Estimated by a model fitted to DFT

RbLaO2(0001) (R-3m) on a BaAgP(0001) (P63/mmc) substrate by ML-estimated r2SCAN+rVV10 -> work of separation W_sep 1.08 J/m^2
WSi2(001) (I4/mmm) on a NaAlF4(010) (Cmcm) substrate by ML-estimated r2SCAN+rVV10 (remark: this method failed a lab check: work of separation) -> work of separation W_sep 0.23 J/m^2
PdSe2(001) (Pbca) on an Ag3PO4(110) (P-43n) substrate by ML-estimated r2SCAN+rVV10 -> work of separation W_sep 0.68 J/m^2
MnPd(101) (P4/mmm) on an AgAlSe2(101) (I-42d) substrate by ML-estimated r2SCAN+rVV10 (remark: this method failed a lab check: work of separation) -> work of separation W_sep 1.56 J/m^2